Values estimated by a neural network:

With ML-r2SCAN+rVV10, we obtain for the CuPd(110)/BeO(10−10) interface (remark: this method failed a lab check) an ideal work of separation of 0.88 J/m^2.
Calculations on neutral V_O in NbO(PO4) (space group Pca2_1) (in the oxygen-rich limit) with ML-r2SCAN+rVV10 yield a formation energy E_f of 4.55 eV.